Surrogate-model predictions

cubic ScAl₃(111)/rhombohedral CaCO₃(0001) interface
functional: ML-r2SCAN+rVV10
remark: this method failed a lab check: work of separation
work of separation: 0.75 J/m²

hexagonal Hf₅Ge₃(101̄0)/α-CaF₂(110) interface
functional: ML-r2SCAN+rVV10
remark: this method failed a lab check: work of separation
work of separation: 1.33 J/m²

Fm-3m HfC(100) on I-42m Cu2ZnGeS4(001)
functional: ML-r2SCAN+rVV10
remark: this method failed a lab check: work of separation
work of separation: 1.2 J/m²

β-Co(100)/hexagonal AlB₂(0001) interface
functional: ML-r2SCAN+rVV10
work of separation: 4.82 J/m²

hexagonal Ru(101̄0)/cubic CuCl(110) interface
functional: ML-r2SCAN+rVV10
remark: this method failed a lab check: work of separation
work of separation: 1.86 J/m²

body-centered cubic Na(110)/face-centered cubic Rh(100) interface
functional: ML-r2SCAN+rVV10
work of separation: 1.8 J/m²

orthorhombic CuTe(001)/cubic AuZn(100) interface
functional: ML-r2SCAN+rVV10
work of separation: 1.02 J/m²

I-42m Cu2CdSnTe4(001) on I-42m Cu2ZnSiTe4(001)
functional: ML-r2SCAN+rVV10
work of separation: 0.63 J/m²

full-Heusler Co₂MnSn(100)/tetragonal Ta₂Se(001) interface
functional: ML-r2SCAN+rVV10
work of separation: 1.57 J/m²

orthorhombic TiP₂S₆(100)/cubic BaO(100) interface
functional: ML-r2SCAN+rVV10
work of separation: 0.32 J/m²

V(110)/4H-structured SiC(112̄0) interface
functional: ML-r2SCAN+rVV10
remark: this method failed its lab check
work of separation: 4.71 J/m²

P6/mmm LaGa2(0001) on P63mc CdSe(0001)B
functional: ML-r2SCAN+rVV10
remark: this method failed a lab check: work of separation
work of separation: 2.2 J/m²

tetragonal PdHg(101)/orthorhombic SrSi₆N₈(100) interface
functional: ML-r2SCAN+rVV10
remark: this method failed a lab check: work of separation
work of separation: 1.47 J/m²

cubic LaMg(100)/tetragonal BaNb₄O₆(100) interface
functional: ML-r2SCAN+rVV10
work of separation: 2.03 J/m²

Fm-3m Na2S(110) on Fm-3m Mg2Si(110)
functional: ML-r2SCAN+rVV10
work of separation: 1.34 J/m²

orthorhombic BiNbO₄(010)/tetragonal Ba₃SiO₅(110) interface
functional: ML-r2SCAN+rVV10
work of separation: 1.49 J/m²